Estimates from a network trained on simulations for materials that may not exist (not simulated directly)

When Tl2NbF6 (space group P42/mnm) is calculated with ML-r2SCAN shifted to the HSE06 gap, the α_direct at λ = 589 nm is 0.0 per μm.
When CoCu2Mo5F22 (space group P-3m1) is calculated with ML-r2SCAN+U shifted to the HSE06 gap, the α_direct at λ = 589 nm is 8.5 per μm.
When K8Sc2Ni2Sb2OsO16 (space group P-3m1) is calculated with ML-r2SCAN+U shifted to the HSE06 gap, the α_direct at λ = 589 nm is 0.1 per μm.
We ran ML-r2SCAN+rVV10 shifted to the HSE06 gap on ordered Cs1.5Na0.5CeS3 (space group C2/m) and found that its α_direct at λ = 589 nm is 0.0 per μm.
When LiEuPS4 (space group I41/acd) is calculated with ML-r2SCAN shifted to the HSE06 gap, the α_direct at λ = 589 nm is 0.0 per μm.
We ran ML-r2SCAN shifted to the HSE06 gap on VInGeRh4S11 (space group Pnc2) and found that its α_direct at λ = 589 nm is 15.4 per μm.
We ran ML-r2SCAN+U shifted to the HSE06 gap on Ba2CuMgAg2F14 (space group P-1) and found that its α_direct at λ = 589 nm is 1.7 per μm.
When Rb16PdGe7Cl46 (space group I4/mmm) is calculated with ML-r2SCAN+rVV10 shifted to the HSE06 gap, the α_direct at λ = 589 nm is 0.0 per μm.
When KGaCl3 (space group P21/c) is calculated with ML-r2SCAN+rVV10 shifted to the HSE06 gap, the α_direct at λ = 589 nm is 0.0 per μm.
We ran ML-r2SCAN+rVV10 shifted to the HSE06 gap on BaHo2Se4 (space group Cmcm) and found that its α_direct at λ = 589 nm is 0.1 per μm.
We ran ML-r2SCAN+rVV10 shifted to the HSE06 gap on CsUH2Br8 (space group P-1) and found that its α_direct at λ = 589 nm is 0.0 per μm.
We ran ML-r2SCAN shifted to the HSE06 gap on BaHg(CO3)2 (space group R-3) and found that its α_direct at λ = 589 nm is 0.0 per μm.